Estimated by a model fitted to DFT

Compound & Theory & Work of separation W_sep [J/m^2] \\
\hline
Cmcm CrB(111)/Pm-3m BaMoO3(100) stack & estimated r²SCAN+rVV10 & 2.5 \\
Fd-3m C(110)/Immm RbO(001) stack & estimated r²SCAN+rVV10 & 0.5 \\